| formula | theory | remark | W_sep [J/m²] |
|---|---|---|---|
| Ba₃Nb₂O₈ (0001) with a zinc oxide (101̄0) overlayer | ML-r2SCAN+rVV10 | this method failed a lab check | 1.04 |
| P-6m2 ZrTe(10-11) on Fm-3m Mg2Ge(111) | ML-r2SCAN+rVV10 | this method failed a lab check | 1.37 |
| I4/mmm In(110) on P63/mmc MoSe2(0001) | ML-r2SCAN+rVV10 | this method failed a lab check | 0.40 |
| silicon triboride (110) with an yttrium dihydride (111) overlayer | ML-r2SCAN+rVV10 | this method failed a lab check | 2.09 |
| cadmium (101̄0) with an yttrium fluoride (010) overlayer | ML-r2SCAN+rVV10 | this method failed a lab check | 0.41 |
| HgCdTe₂ (100) [zincblende (110)] with a lithium fluoride (100) overlayer | ML-r2SCAN+rVV10 | this method failed a lab check | 0.15 |
| Pnma Cr3C(001) on R-3m PdCoO2(01-12) | ML-r2SCAN+rVV10 | this method failed a lab check | 4.08 |
| sodium iodide (110) with a Ba₃In₂O₆ (001) overlayer, coincidence cell 3 | ML-r2SCAN+rVV10 | this method failed a lab check | 0.44 |
| dititanium nitride (110) with an aluminum (110) overlayer | ML-r2SCAN+rVV10 | this method failed a lab check | 3.78 |
| YPo (100) with an YbPd (110) overlayer | ML-r2SCAN+rVV10 | this method failed a lab check | 1.41 |
| Zr₃GeO₈ (001) with a lead telluride (100) overlayer | ML-r2SCAN+rVV10 | this method failed a lab check | 0.45 |
| P4/nmm TaMoN(001) on R-3m Pt3Te4(0001) | ML-r2SCAN+rVV10 | this method failed a lab check | 1.12 |